Estimates, from a fitted model

For each compound: ML-estimated volume per atom [Å³/atom]; ML-estimated thermal conductivity [W/(m K)]
InTe3 33.3 2.1
TaH4Ge2Br4O2 20.1 1.1
K2ZnCu3As3O12F 13.53 2.0
TlMoH4AgO6 12.75 0.71
GeMoO4 (#14) 10.32 7.7
WSeCl4 27.0 1.5
La0.3Lu0.7As 24.7 2.5
Mg3AlPd2 17.28 46
PrAuMg 23.9 11
H15IrBr3N5 10.93 1.9
CsNaO 21.7 1.2
HfCuPt2 15.32 44
Cu2SbH6AuS2O2 13.29 0.9
RbSr2H3S2O10 (#12) 12.90 1.1
La5Y3O12 16.61 3.6
ZnRhO2 (#166) 11.31 41
Ca4ErGa3O10 13.67 2.6
Na3YbC3S8.1Se0.9 22.9 1.4
Ho2K2Fe2O7 14.28 3.9
BAsOs2 12.57 18
Sr2Ga8As2O19 12.49 2.5
C6H2OCsBr2Cl3 19.44 1.1
RbTb2AgS4 24.6 1.4
TlBi2Se6 27.4 0.76
NaCaGeHO4 12.54 2.6
Ca4Ti0.94Te0.06Se6 24.9 0.8
Cu3Mo2SeO11 12.79 1.9
Sr0.05Ca0.95Cu3Pt4O12 10.50 6.1
HfB5H5Br3 15.66 2.7
Cs12Au21Ge4 29.4 8
LiPd2O 11.81 34
Pr3Ge2S8I 24.5 0.9